Estimated by a model fitted to DFT

| Formula | Functional | Remark | Work of separation [J/m²] |
|---|---|---|---|
| L12 Ni3Si (110)/cubic TiRu (100) interface | estimated r²SCAN+rVV10 | - | 5.15 |
| tetragonal CoGa3 (111)/MAX-phase V2GaC (0001) interface | estimated r²SCAN+rVV10 | - | 4.13 |
| Im-3m V(100) on P42/n Hf3Ge(100) | estimated r²SCAN+rVV10 | - | 3.97 |
| hexagonal ScB2 (0001)/6H SiC (0001)A interface | estimated r²SCAN+rVV10 | this method failed a lab check: work of separation | 4.14 |
| CsCl-type PrCd (111)/rhombohedral AlF3 (0001) interface | estimated r²SCAN+rVV10 | this method failed a lab check: work of separation | 1.44 |
| hexagonal Ti (0001)/hexagonal PbI2 (0001) interface | estimated r²SCAN+rVV10 | this method failed a lab check: work of separation | 1.49 |
| orthorhombic PtGeSe (100)/tetragonal Ba3In2O6 (001) interface | estimated r²SCAN+rVV10 | - | 1.11 |
| Fm-3m Rh2P(111) on Fddd TiGe2(010) | estimated r²SCAN+rVV10 | - | 2.41 |
| orthorhombic CaAg (010)/layered LiNbO2 (0001) interface | estimated r²SCAN+rVV10 | this method failed a lab check: work of separation | 1.01 |
| cubic NaBr (100)/rock-salt CdO (100) interface | estimated r²SCAN+rVV10 | - | 0.39 |
| hexagonal Ru (10-11)/monoclinic TaON (100) interface | estimated r²SCAN+rVV10 | this method failed a lab check: work of separation | 2.03 |
| hexagonal MnBi (10-10)/SiC (110) (F-43m) interface | estimated r²SCAN+rVV10 | this method failed a lab check: work of separation | 1.9 |
| rhombohedral CsICl2 (01-12)/rhombohedral B6P (01-12) interface | estimated r²SCAN+rVV10 | - | 1.84 |
| Ir(111) on TaN(10−10) (tungsten carbide structure) | estimated r²SCAN+rVV10 | this method has passed no lab check, and failed one on pairs that react | 2.67 |
| cubic CuI (110)/orthorhombic CaB2O4 (001) interface | estimated r²SCAN+rVV10 | - | 0.3 |
| tetragonal PdHg (101)/cubic InSb (100) interface | estimated r²SCAN+rVV10 | this method failed a lab check: work of separation | 1.09 |
| P-31c Ti3O(0001) on R-3c Ni3C(01-12) | estimated r²SCAN+rVV10 | - | 5.29 |
| hexagonal WC (10-10)/orthorhombic Ru2Si (010) interface | estimated r²SCAN+rVV10 | - | 4.86 |
| hexagonal Mg (0001)/tetragonal MgF2 (101) interface | estimated r²SCAN+rVV10 | this method failed a lab check: work of separation | 0.52 |
| hexagonal BaAg5 (0001)/cubic PrB6 (111) interface | estimated r²SCAN+rVV10 | - | 1.6 |
| P63/mmc PtSn(10-10) on P63/mmc Ru(10-10) | estimated r²SCAN+rVV10 | - | 3.36 |
| tetragonal CuAl2 (101)/orthorhombic ScAlN2 (100) [wurtzite (11-20)] interface | estimated r²SCAN+rVV10 | this method failed a lab check: work of separation | 1.95 |
| rhombohedral KDyS2 (10-14)/rock-salt KH (110) interface | estimated r²SCAN+rVV10 | - | 0.56 |
| cubic LuS (100)/α-Li3N (10-10) interface | estimated r²SCAN+rVV10 | this method failed a lab check: work of separation | 1.37 |
| P63/mmc Ti(0001) on P4/nmm InBi(001) | estimated r²SCAN+rVV10 | - | 2.13 |
| tetragonal FePt (100)/fcc Pt (111) interface | estimated r²SCAN+rVV10 | - | 4.6 |
| P63/mmc Ti(10-11) on C2/c SnNb2O6(100) | estimated r²SCAN+rVV10 | this method failed a lab check: work of separation | 2.52 |
| Hf (0001)/PtSi (011) (MnP type) stack | estimated r²SCAN+rVV10 | this method has passed no lab check, and failed one on pairs that react | 3.8 |
| Tl (0001)/MgO (110) (rock salt type) stack | estimated r²SCAN+rVV10 | this method failed a lab check: a work of adhesion's change between two substrates | 0.92 |
| orthorhombic NbB (111)/hexagonal Tm (10-10) interface | estimated r²SCAN+rVV10 | - | 3.5 |
| cubic Co2MnSi (211)/MAX-phase Ti2GaN (0001) interface | estimated r²SCAN+rVV10 | - | 4.67 |
| orthorhombic CaTi2O4 (001)/hexagonal Co (10-10) interface | estimated r²SCAN+rVV10 | - | 2.27 |